Learned estimates of DFT results for materials that may not exist (not first-principles results).

monoclinic Cl5 Cu4 Gd4 [C2/m] / ML-r2SCAN meta-GGA / interband ε2 (1 eV): 8.7